Estimated by a model fitted to DFT

Q: What does estimated r2SCAN+rVV10 give for the Ce(001)/VC(110) interface (remark: this method has passed no lab check, and failed one on pairs that react)?
A: The work of separation is 4.47 J/m².

Task: estimate the estimated r2SCAN+rVV10 result for the Pt3Sn(111)/Ti-terminated Ti2SC(0001) interface (remark: this method has passed no lab check, and failed one on pairs that react).
Answer: work of separation 4.9 J/m²

Task: estimate the estimated r2SCAN+rVV10 result for P63/mmc Ho(10-11) on P6/mmm LaCu2(10-11).
Answer: work of separation 2.34 J/m²

Task: estimate the estimated r2SCAN+rVV10 result for a cubic PdCu3(100)/cubic SnTe(100) stack (remark: this method failed a lab check: work of separation).
Answer: work of separation 1.77 J/m²

Task: estimate the estimated r2SCAN+rVV10 result for a hcp Tl(0001)/hcp Lu(10-10) stack.
Answer: work of separation 2 J/m²

Task: estimate the estimated r2SCAN+rVV10 result for a hexagonal WC(10-10)/wurtzite CuI(0001)B stack (remark: this method failed a lab check: work of separation).
Answer: work of separation 0.41 J/m²

Task: estimate the estimated r2SCAN+rVV10 result for a cubic LuS(100)/tetragonal Sr2ZnN2(001) stack (remark: this method failed a lab check: work of separation).
Answer: work of separation 2.19 J/m²

Task: estimate the estimated r2SCAN+rVV10 result for a 1T-PdTe2(0001)/γ-Sr2GeSe4(100) stack (remark: this method failed a lab check: work of separation).
Answer: work of separation 0.37 J/m²

Task: estimate the estimated r2SCAN+rVV10 result for Im-3m W(111) on Ccce AuSn4(001).
Answer: work of separation 3.01 J/m²

Q: What does estimated r2SCAN+rVV10 give for a cubic Cu3NbSe4(100)/tetragonal AlInP2(001) [zincblende (100)] stack?
A: The work of separation is 1.13 J/m².

Q: What does estimated r2SCAN+rVV10 give for a cubic LaRh2(111)/fcc Al(100) stack?
A: The work of separation is 2.89 J/m².

Task: estimate the estimated r2SCAN+rVV10 result for Pm-3m SrHg(110) on Fm-3m Al(100).
Answer: work of separation 1.63 J/m²

Q: What does estimated r2SCAN+rVV10 give for an orthorhombic InGaN2(100) [wurtzite (11-20)]/cubic IrP3(100) stack?
A: The work of separation is 2.03 J/m².

Q: What does estimated r2SCAN+rVV10 give for Pnma IrGe(001) on P21 HfZrO4(001) [ferroelectric hafnia (100)] (remark: this method failed a lab check: work of separation)?
A: The work of separation is 1.04 J/m².

Q: What does estimated r2SCAN+rVV10 give for a hexagonal BaAg5(0001)/α-V2C(110) stack?
A: The work of separation is 2.79 J/m².

Q: What does estimated r2SCAN+rVV10 give for a tetragonal Zr3Te(110)/fcc Au(110) stack?
A: The work of separation is 4.36 J/m².

Q: What does estimated r2SCAN+rVV10 give for a 1T-PtTe2(0001)/413 MAX phase AlTi4N3(0001) stack?
A: The work of separation is 2.47 J/m².

Task: estimate the estimated r2SCAN+rVV10 result for Fm-3m Ir(100) on Fm-3m ScSb(100).
Answer: work of separation 3.4 J/m²

Task: estimate the estimated r2SCAN+rVV10 result for C2/m CuAl(11-2) on P-4m2 InGaSb2(100) [zincblende (110)] (remark: this method failed a lab check: work of separation).
Answer: work of separation 1.35 J/m²

Task: estimate the estimated r2SCAN+rVV10 result for a hexagonal Zr5Si3(10-11)/L21 Co2FeAl(110) stack.
Answer: work of separation 3.35 J/m²

Q: What does estimated r2SCAN+rVV10 give for a monoclinic Nb2O5(111)/trigonal MgBr2(0001) stack?
A: The work of separation is 0.25 J/m².

Q: What does estimated r2SCAN+rVV10 give for the Mg(0001)/S-terminated Ti2SC(0001) interface (remark: this method has passed no lab check, and failed one on pairs that react)?
A: The work of separation is 1.86 J/m².

Task: estimate the estimated r2SCAN+rVV10 result for Im-3m Ta(110) on R-3m KErTe2(10-14) (remark: this method failed a lab check: work of separation).
Answer: work of separation 1.52 J/m²

Q: What does estimated r2SCAN+rVV10 give for the Cd(0001)/PbF2(111) interface (remark: this method failed a lab check: a work of adhesion's change between two substrates)?
A: The work of separation is 0.41 J/m².